Machine-learning estimates, not calculations

| Formula | Functional | Remark | Work of separation per unit area [J m⁻²] |
|---|---|---|---|
| Pm-3m HfRu(100) on P21/c Co2Al9(101) | surrogate r2SCAN+rVV10 | - | 5 |
| Ta$_2$C(01$\bar{1}$1)/MgCl$_2$(0001) | surrogate r2SCAN+rVV10 | this method failed a lab check: work of separation | 0.31 |
| Bi$_2$O$_2$Se(103)/KrF$_2$(112) | surrogate r2SCAN+rVV10 | - | 1.36 |
| NbPd$_3$(101)/NiGe(101) | surrogate r2SCAN+rVV10 | - | 4.03 |
| Co$_2$AlSi$_2$(0001)/Nb$_3$B$_4$(001) | surrogate r2SCAN+rVV10 | - | 4.39 |
| NiSb(0001)/LaTe(100) | surrogate r2SCAN+rVV10 | - | 2.13 |
| Ir(100)/BaSrTi$_2$O$_6$(110) [perovskite (100)] | surrogate r2SCAN+rVV10 | this method failed a lab check: work of separation | 3.04 |
| ZrIr$_3$(100)/Nb$_3$Se$_4$(10$\bar{1}$0) | surrogate r2SCAN+rVV10 | - | 2.45 |
| HoHg(110)/Sb$_2$Te(0001) | surrogate r2SCAN+rVV10 | - | 1.5 |
| Ta(100)/Ca$_2$ZnN$_2$(001) | surrogate r2SCAN+rVV10 | this method failed a lab check: work of separation | 2.4 |
| Cu$_2$ZnSnS$_4$(100)/K$_2$HgO$_2$(001) | surrogate r2SCAN+rVV10 | - | 0.26 |
| Ti$_2$O(0001)/Fe(110) | surrogate r2SCAN+rVV10 | - | 5.51 |
| ZrIr$_3$(100)/IrO$_2$(110) | surrogate r2SCAN+rVV10 | - | 3.88 |
| InAs(110)/Mg$_3$NF$_3$(100) | surrogate r2SCAN+rVV10 | - | 0.51 |
| TiAlN$_2$(001) [rock salt (100)]/Ca$_3$PN(100) | surrogate r2SCAN+rVV10 | this method failed a lab check: work of separation | 1.43 |
| FePt(001)/TaC(100) | surrogate r2SCAN+rVV10 | - | 3.48 |
| Ta$_2$Si(101)/Fe$_3$C(110) | surrogate r2SCAN+rVV10 | - | 3.95 |
| P63/mmc TaS2(0001) on P63/mmc MoS2(0001) | surrogate r2SCAN+rVV10 | this method failed a lab check: work of separation | 0.4 |
| InGaP$_2$(100) [zincblende (110)]/trigonal Si$_3$N$_4$(10$\bar{1}$0) | surrogate r2SCAN+rVV10 | - | 1.75 |
| NdOCl(001)/KNbO$_3$(010) | surrogate r2SCAN+rVV10 | - | 0.94 |
| ThGe(100)/Te(10$\bar{1}$0) | surrogate r2SCAN+rVV10 | this method failed a lab check: work of separation | 1.12 |
| Pd$_3$B(001)/Ti$_2$O$_3$(01$\bar{1}$2) | surrogate r2SCAN+rVV10 | - | 1.93 |
| AlAs(100)/CaMg$_2$Sb$_2$(0001) | surrogate r2SCAN+rVV10 | - | 1.13 |
| I-42d AgGaTe2(103) on Fm-3m BaF2(110) | surrogate r2SCAN+rVV10 | - | 0.27 |